non-crystalline Nb2O5-BaO-SiO2 (molar ratio 33.3:52:14.7) was studied in ML-r2SCAN+rVV10 (remark: a learned potential made the glass), where its energy of formation from the elements equals -3.11 eV/atom. amorphous Sb12Se80S8 was studied in ML-r2SCAN+rVV10 (remark: a learned potential made the glass), where its energy of formation from the elements equals 0.04 eV/atom. non-crystalline Se53Si38As6Te3 was studied in ML-r2SCAN+rVV10 (remark: a learned potential made the glass), where its energy of formation from the elements equals -0.29 eV/atom. non-crystalline PbO-GeO2 (molar ratio 68:32) was studied in ML-r2SCAN+rVV10 (remark: a learned potential made the glass), where its energy of formation from the elements equals -1.50 eV/atom. Within ML-r2SCAN+rVV10, amorphous Si67Al25Y8 oxynitride with 51% N (remark: a learned potential made the glass) is found to have an energy of formation from the elements of -2.07 eV/atom. Within ML-r2SCAN+rVV10, non-crystalline C52H35Si8O5 (density 2.360 g/cm³) (remark: a learned potential made the glass) is found to have an energy of formation from the elements of 0.01 eV/atom. non-crystalline SiO2-BaO-TiO2-B2O3 (molar ratio 70.8:20.5:6.2:2.6) was studied in ML-r2SCAN+rVV10 (remark: a learned potential made the glass), where its energy of formation from the elements equals -3.06 eV/atom. non-crystalline Se83P15As2 was studied in ML-r2SCAN+rVV10 (remark: a learned potential made the glass), where its energy of formation from the elements equals 0.06 eV/atom. non-crystalline B16C66Si18 (density 2.051 g/cm³) was studied in ML-r2SCAN+rVV10 (remark: a learned potential made the glass), where its energy of formation from the elements equals 0.49 eV/atom. Within ML-r2SCAN+rVV10, amorphous P15Sb11Te55Se19 (remark: a learned potential made the glass) is found to have an energy of formation from the elements of 0.06 eV/atom. non-crystalline Al0.46Si0.35Ga0.19O0.67N0.67 was studied in ML-r2SCAN+rVV10 (remark: a learned potential made the glass), where its energy of formation from the elements equals -1.94 eV/atom. non-crystalline Si0.68Zr0.27Mg0.05O1.1N0.57 was studied in ML-r2SCAN+rVV10 (remark: a learned potential made the glass), where its energy of formation from the elements equals -2.42 eV/atom. non-crystalline TiO2-GeO2-Ga2O3 (molar ratio 51.6:43.2:5.3) was studied in ML-r2SCAN+rVV10 (remark: a learned potential made the glass), where its energy of formation from the elements equals -2.51 eV/atom. Within ML-r2SCAN+rVV10, amorphous La45Si35Te20 oxide (remark: a learned potential made the glass) is found to have an energy of formation from the elements of -2.98 eV/atom. Within ML-r2SCAN+rVV10, amorphous Zn55Sb45 oxide (remark: a learned potential made the glass) is found to have an energy of formation from the elements of -1.58 eV/atom. a-Co69Fe22B9 was studied in ML-r2SCAN (remark: a learned potential made the glass), where its energy of formation from the elements equals 0.06 eV/atom. Within ML-r2SCAN+rVV10, amorphous As85In15 oxynitride with 34% N (remark: a learned potential made the glass) is found to have an energy of formation from the elements of -1.13 eV/atom. amorphous Sn50Zn18Ga17Ge15 oxide was studied in ML-r2SCAN+rVV10 (remark: a learned potential made the glass), where its energy of formation from the elements equals -1.75 eV/atom. a-Fe65Co13B11Ni11 was studied in ML-r2SCAN (remark: a learned potential made the glass), where its energy of formation from the elements equals 0.05 eV/atom. Within ML-r2SCAN+rVV10, amorphous Al39La36Si25 oxide (remark: a learned potential made the glass) is found to have an energy of formation from the elements of -3.39 eV/atom. non-crystalline Se48Ge28Te24 was studied in ML-r2SCAN+rVV10 (remark: a learned potential made the glass), where its energy of formation from the elements equals -0.11 eV/atom. Within ML-r2SCAN+rVV10, non-crystalline Ga2O3-MgO-SiO2-ZrO2 (molar ratio 38.9:37.5:16.7:6.9) (remark: a learned potential made the glass) is found to have an energy of formation from the elements of -2.46 eV/atom. Within ML-r2SCAN+rVV10, non-crystalline Bi2O3-PbO (molar ratio 36.1:63.9) (remark: a learned potential made the glass) is found to have an energy of formation from the elements of -1.22 eV/atom. Within ML-r2SCAN+rVV10, non-crystalline SiO2-CaO-Y2O3-HfO2 (molar ratio 61.6:17.3:8.1:13) (remark: a learned potential made the glass) is found to have an energy of formation from the elements of -3.27 eV/atom.